# Learned estimates of DFT results for materials that may not exist (not calculations)

With ML-r2SCAN+U and HSE06, we obtain for CaNiO$_{6}$SrW (Pc) a centre of the most intense infrared absorption band of 507 cm⁻¹.
Calculations on dicalcium silicate (Ca$_{2}$SiO$_{4}$) (C2) with ML-r2SCAN yield a centre of the most intense infrared absorption band of 937 cm⁻¹.
With ML-r2SCAN, we obtain for KSbO3 (Pnna) a centre of the most intense infrared absorption band of 502 cm⁻¹.
Calculations on potassium zinc fluoride (KZnF$_{3}$) (P4$_{2}$/ncm) with ML-r2SCAN+rVV10 and r2SCAN yield a centre of the most intense infrared absorption band of 334 cm⁻¹.
Calculations on CaGeInS$_{2}$Se (P1) with ML-r2SCAN+rVV10 and r2SCAN yield a centre of the most intense infrared absorption band of 248 cm⁻¹.
With ML-r2SCAN+rVV10 and r2SCAN, we obtain for AgZn2InS4 (I-42m) a centre of the most intense infrared absorption band of 272 cm⁻¹.
Calculations on CLi$_{2}$O$_{5}$Pt (P4/nmm) with ML-r2SCAN yield a centre of the most intense infrared absorption band of 1454 cm⁻¹.
With ML-r2SCAN+U and HSE06, we obtain for MoO$_{6}$Sn$_{2}$Zr (I4/mmm) a centre of the most intense infrared absorption band of 401 cm⁻¹.
Calculations on Sr4B4Se3S13 (Cmm2) with ML-r2SCAN yield a centre of the most intense infrared absorption band of 783 cm⁻¹.
With ML-r2SCAN, we obtain for FHoS (Pnma) a centre of the most intense infrared absorption band of 255 cm⁻¹.
Calculations on lead hydroxychloride (Pb(OH)Cl) (P2$_{1}$2$_{1}$2$_{1}$) with ML-r2SCAN yield a centre of the most intense infrared absorption band of 1013 cm⁻¹.
Calculations on Ca2FeSn2MoO9 (Pmc21) with ML-r2SCAN+U and HSE06 yield a centre of the most intense infrared absorption band of 417 cm⁻¹.
Calculations on AuCu$_{3}$Se$_{2}$ (I4$_{1}$32) with ML-r2SCAN yield a centre of the most intense infrared absorption band of 163 cm⁻¹.
Calculations on HoWO4F (P21/c) with ML-r2SCAN yield a centre of the most intense infrared absorption band of 809 cm⁻¹.
With ML-r2SCAN+U and HSE06, we obtain for BeO$_{6}$PbTi$_{2}$ (R3) a centre of the most intense infrared absorption band of 446 cm⁻¹.
Calculations on Cl$_{4}$GeTl$_{2}$ (P4/mmm) with ML-r2SCAN+rVV10 and r2SCAN yield a centre of the most intense infrared absorption band of 91 cm⁻¹.